ML-r2SCAN+rVV10 gives monoclinic Zn<sub>2</sub>SiS<sub>2</sub> (space group Cm) (300 K) an isotopically pure lattice thermal conductivity of 14 W/(m K).